Estimated by a model fitted to DFT

## 4H-SiC, Cl interstitial with a single Au atom replacing C as its nearest neighbour
ML-HSE06 results
binding energy (positive if they attract) (Fermi level at mid-gap): 1.62 eV